# Properties predicted by machine learning

* Cs3Ba2US6 in C2/m: ML-HSE predicted energy gap 2.78 eV